# Surrogate-model predictions for materials that may not exist (not simulated directly)

formula; functional; remark; hole barrier [eV]
tantalum monoboride/4H-SiC(0001) interface; ML-r²SCAN with HSE06 band edges; this method failed a lab check; 1.86
Nb4N5 on InGaP2(110); ML-r²SCAN with HSE06 band edges; this method failed a lab check; 0.89
tantalum nitride/α-Ga₂O₃(0001) interface; ML-r²SCAN with HSE06 band edges; this method failed a lab check; 4.36
lanthanum/In₂AsP(001) interface; ML-r²SCAN with HSE06 band edges; this method failed a lab check; 1.17
Ti₂Ga/gallium nitride (0001) interface; ML-r²SCAN with HSE06 band edges; this method failed a lab check; 2.58
HfZn₂/4H-SiC(0001̄) interface; ML-r²SCAN with HSE06 band edges; this method failed a lab check; 1.60
MoIr₃/indium arsenide (100) interface; ML-r²SCAN with HSE06 band edges; this method failed a lab check; 0.57
NbC on AlN(0001); ML-r²SCAN with HSE06 band edges; this method failed a lab check; 3.03
LaRh₂/aluminum nitride (101̄0) interface; ML-r²SCAN with HSE06 band edges; this method failed a lab check; 2.60
titanium phosphide/silicon(110) interface; ML-r²SCAN with HSE06 band edges; this method failed a lab check; 0.72
Nb₄N₅/H-terminated diamond(111) interface; ML-r²SCAN with HSE06 band edges; this method failed a lab check; 0.73
ScGa₂/Ga₂AsP(110) interface; ML-r²SCAN with HSE06 band edges; this method failed a lab check; 0.91
iron monoaluminide/6H-SiC(0001) interface; ML-r²SCAN with HSE06 band edges; this method failed a lab check; 1.96
Mg₃La/4H-SiC(0001) interface; ML-r²SCAN with HSE06 band edges; this method failed a lab check; 2.06
Y₅Ge₃/aluminum nitride (101̄0) interface; ML-r²SCAN with HSE06 band edges; this method failed a lab check; 3.25
platinum ditelluride/4H-SiC(0001̄) interface; ML-r²SCAN with HSE06 band edges; this method failed a lab check; 1.54
YPt₂/aluminum nitride (0001) interface; ML-r²SCAN with HSE06 band edges; this method failed a lab check; 2.49
Ti₂In₅/CdZnTe₂(110) interface; ML-r²SCAN with HSE06 band edges; this method failed a lab check; 0.89
YZn/β-Ga₂O₃(001) interface; ML-r²SCAN with HSE06 band edges; this method failed a lab check; 4.31
Ta₃Sb/gallium nitride (0001̄) interface; ML-r²SCAN with HSE06 band edges; this method failed a lab check; 2.53
hafnium digermanide/gallium nitride (0001) interface; ML-r²SCAN with HSE06 band edges; this method failed a lab check; 2.47
ZrPd3 on CdZnTe2(110); ML-r²SCAN with HSE06 band edges; this method failed a lab check; 0.94
Lu₅Si₃/c-BN(001) interface; ML-r²SCAN with HSE06 band edges; this method failed a lab check; 2.60
AuCu on α-Ga2O3(11-20); ML-r²SCAN with HSE06 band edges; this method failed a lab check; 3.34
ZrNi₂Ga/AlGaN₂(101̄0) interface; ML-r²SCAN with HSE06 band edges; this method failed a lab check; 2.50
La₂Sb/silicon(100) interface; ML-r²SCAN with HSE06 band edges; this method failed a lab check; 0.95
YGa/gallium nitride (0001̄) interface; ML-r²SCAN with HSE06 band edges; this method failed a lab check; 2.44
gadolinium disilicide/zinc oxide (0001) interface; ML-r²SCAN with HSE06 band edges; "this method failed a lab check; 4f levels left out"; 3.13
Y₃Si₅/3C-SiC(100) interface; ML-r²SCAN with HSE06 band edges; this method failed a lab check; 1.91
niobium trialuminide/boron phosphide (001) interface; ML-r²SCAN with HSE06 band edges; this method failed a lab check; 0.97
Ni₂Ga₃/zinc selenide (001) interface; ML-r²SCAN with HSE06 band edges; this method failed a lab check; 1.26
Ta₂AlC/CdZnTe₂(110) interface; ML-r²SCAN with HSE06 band edges; this method failed a lab check; 1.14